Rough figures, taken from calculations and perturbed at random

Formula	Space group	Case	Method	Remark	Result
β-Ga2O3	-	N_O-S_O pair	approximate HSE06	-	binding energy for all-neutral constituents -0.33 eV
monoclinic HfO2	P21/c	niobium on the hafnium site next to a Sn_Hf substitution	approximate HSE06	-	binding energy at E_F = the host's own trapped hole's level -0.13 eV
monoclinic ZrO2	-	complex of La in place of one Zr atom and a Sc atom occupying a Zr site	approximate HSE06	the host may rearrange around La_Zr–Sc_Zr(0)	binding energy (positive if they attract) (between neutral defects) 1.53 eV
HfZrO4	Pc	W on Hf's site next to Y on Zr's site, an ordered alloy	approximate HSE06	-	pair binding energy (W_Hf(+1) + Y_Zr(-1) → W_Hf–Y_Zr(0)) 0.6 eV